Machine-learning estimates, not calculations

1. P21/c NdS2(100) on Fm-3m AgBr(110): surrogate r2SCAN+rVV10 W$_{sep}$ 0.8 J m⁻²
2. Th(100)/GaP(100) junction: surrogate r2SCAN+rVV10 (remark: this method failed a lab check: work of separation) W$_{sep}$ 3.3 J m⁻²
3. Ti$_8$C$_5$(0001)/Ti$_2$GaN(0001) junction: surrogate r2SCAN+rVV10 W$_{sep}$ 6 J m⁻²
4. Ag$_2$SiO$_3$(001)/AgYTe$_2$(100) junction: surrogate r2SCAN+rVV10 W$_{sep}$ 2 J m⁻²
5. Ca$_2$Si(011)/Ba$_2$NF(0001) junction: surrogate r2SCAN+rVV10 W$_{sep}$ 0.8 J m⁻²
6. K$_2$S(111)/ThO$_2$(111) junction: surrogate r2SCAN+rVV10 W$_{sep}$ 0.3 J m⁻²
7. Al$_3$Sc(111) in contact with W$_5$Si$_3$(101): surrogate r2SCAN+rVV10 (remark: this method has passed no lab check, and failed one on pairs that react) W$_{sep}$ 3.4 J m⁻²
8. Sn(100)/PtGe$_2$(010) junction: surrogate r2SCAN+rVV10 W$_{sep}$ 1.4 J m⁻²
9. SnO$_2$(100)/BaMg$_2$Sb$_2$(10-11) junction: surrogate r2SCAN+rVV10 W$_{sep}$ 1 J m⁻²
10. ZrTe(11-20)/LiC(101) junction: surrogate r2SCAN+rVV10 (remark: this method failed a lab check: work of separation) W$_{sep}$ 0.8 J m⁻²
11. SnSe(010) [Cmcm]/cubic HfO$_2$(111) junction: surrogate r2SCAN+rVV10 W$_{sep}$ 0.4 J m⁻²
12. P-3m1 Zr5Te6(10-11) on Fm-3m SrF2(110): surrogate r2SCAN+rVV10 (remark: this method failed a lab check: work of separation) W$_{sep}$ 0.5 J m⁻²